Estimates, from a fitted model

Columns: ML-estimated highest phonon frequency [cm^-1]; ML-estimated formation enthalpy [eV per atom]
Ba<sub>2</sub>CdNiSe<sub>2</sub>O<sub>9</sub>: 851, -1.8
K<sub>3</sub>Mo<sub>2</sub>SCl<sub>15</sub>: 476, -1.3
Na<sub>4</sub>ZnP<sub>2</sub>: 389, -0.50
GeCrS<sub>3</sub>: 439, -0.69
Li<sub>2</sub>Sc<sub>2</sub>Sn<sub>3</sub>O<sub>10</sub>: 742, -2.6
BiCr<sub>0.1</sub>Mn<sub>0.9</sub>O<sub>3</sub>: 635, -1.7
ErSb<sub>2</sub>: 169, -0.79
CsCrSi<sub>2</sub>O<sub>6</sub>: 1073, -2.8